Approximate values: calculated results with some random noise added.

If approximate DFT (r2SCAN) is used for a Σ13(510) grain boundary in W with B at interstitial site 1 and Si at the roomy substitutional site, the resulting segregation energy per defect is -1.80 eV.
Our approximate hybrid DFT (HSE06) estimate of the metastable transition level below conduction band (+1/0) for boron substituting for silicon adjacent to nitrogen substituting for oxygen in HfSiO4 (I41/amd, #141) (remark: B_Si–N_O(+1) has rearranged away from the named sites) is about 4.0 eV.
The table lists the approximate hybrid DFT (HSE06) transition level above valence band (+1/0) for Li on Be's site next to a vacancy of O in wurtzite BeO (P63mc) as 4.75 eV.
For fluorine substituting for carbon adjacent to nitrogen substituting for carbon in 4H-SiC, the binding energy (positive if they attract) (between neutral defects) expected from approximate hybrid DFT (HSE06) is about 1.10 eV.
Method: approximate hybrid DFT (HSE06); property: segregation energy (from the interior of Si); structure: interstitial lithium at the interface of Si0.75Ge0.25 grown on (110)-oriented silicon (1.19×10¹⁴ cm⁻²) (remark: the alloy is an ordered stand-in); value: -0.10 eV.
Question: For arsenic incorporated in the film on the silicon site surrounded by 5 titanium and 2 silicon atoms (site 11) in sample 6 of silicon contacted with amorphous Ti0.50Si0.50, what is the shift of the electron barrier in approximate r²SCAN (VASP, relaxed)? Answer: -0.1 eV.
Note on interstitial bromine at the interface of Si0.5Ge0.5 grown on (111)-oriented silicon (0.65×10¹⁴ cm⁻²) (remark: another sort of site lies lower; the alloy is an ordered stand-in): segregation energy (from the interior of Si) with approximate DFT (r2SCAN) is about -0.3 eV.
For reference, the approximate r²SCAN (VASP, relaxed, force limit: 0.01) segregation energy from the bulk for the sulfur impurity replacing germanium at site 15, surrounded by 5 Ti and 1 Ge, inside the amorphous Ti0.50(Si,Ge)0.50 film contacting Si0.5Ge0.5 (wide sample 7) is -2.85 eV.
The segregation energy (from the interior of Si) for Pb incorporated on Ge or Si sites at the boundary between the Si0.5Ge0.5 layer and the underlying Si(001) (0.84×10¹⁴ cm⁻²) (remark: the alloy is an ordered stand-in), according to approximate DFT (r2SCAN), is about -0.09 eV.
The approximate hybrid DFT (HSE06) migration barrier (in all three dimensions) for migration of the vanadium interstitial in BN (F-43m, #216, zinc-blende, 2+ charge state, unpaired electrons: 3) (remark: If the spin changes on the way, to 1 unpaired electrons, the barrier in r2SCAN could be as low as 1.42 eV; If the spin changes on the way, to 1 unpaired electrons, the barrier in HSE06 could be as low as 1.44 eV) is about 2.1 eV.
Question: For Te-doped W at 650 K, what is the segregation energy at the deepest site in approximate DFT (r2SCAN)? Answer: -2.7 eV.
